Neural-network predictions for materials that may not exist:

Within an ML model of a dielectric-dependent hybrid + spin-orbit coupling, a SrHfO3/LaScO3 heterostructure, coherently strained to (001)-oriented KTaO3 (remark: this method failed a lab check) is found to have a conduction band step from the first layer to the second layer of 0.4 eV. Within ML-r²SCAN+U, ZrMn2Ba3O9 in P-1, #2 is found to have an average electron effective mass of 4 m₀. Within ML-DFT (r2SCAN), the (100) surface plane of Zn3Zr3Sc in Pm-3m, #221 is found to have a γ_surf of 1.7 J m-2. Within ML-DFT (r2SCAN), the (111) surface plane of InZnMg in F-43m, #216 is found to have a γ_surf of 0.7 J m-2.